Estimates for ideal, clean interfaces

{"compound": "antifluorite Ir₂P(111)/cubic BaSe(100)", "method": "ML-r2SCAN+rVV10", "remark": "this method failed a lab check: work of separation", "work of separation [J/m²]": 1.19}